Values estimated by a neural network for known or invented materials (not first-principles results)

crystal & space group & functional & estimated energy band gap [eV] \\
\hline
CrCu$_{7}$La$_{8}$O$_{24}$ & Pm-3m & ML-HSE06 & 0.00 \\